Machine-learning estimates, not calculations

ML-estimated DFT-HSE06 gives the H_i-F_N associate in hexagonal BN (remark: shallow levels aren't counted) a (0/1−) CTL above the VBM of 4.95 eV.